Y18Ti5CoRh3O15 (I-42d) by ML-r²SCAN → stiffness coefficient c11 223 GPa
La4CrB6Mo2C3 (Immm) by ML-r²SCAN → stiffness coefficient c11 258 GPa
Na15Ba4 (I-43d) by ML-r²SCAN → stiffness coefficient c11 15 GPa
hafnium iridium arsenide (Hf4Ir7As6) (Im-3m) by ML-r²SCAN → stiffness coefficient c11 299 GPa